Estimates, from a fitted model

For each compound: ML-estimated ionization energy [electronvolts]; ML-estimated formation energy [eV per atom]; ML-estimated high-frequency dielectric constant
CH5N2InBr3: 6.49, -0.49, 3.14
MnH5CCl3N2: 6.76, -0.68, 2.91
orthorhombic Ge2S3 (Pnma): 6.05, -0.43, 7.0
cubic SrTi0.9Nb0.1O3 (Pm-3m): 6.67, -3.44, 5.3
orthorhombic Ag3BiS3 (P2_12_12_1): 5.40, -0.21, 9.0
SrZnSe0.3Te0.7F: 4.88, -2.26, 5.4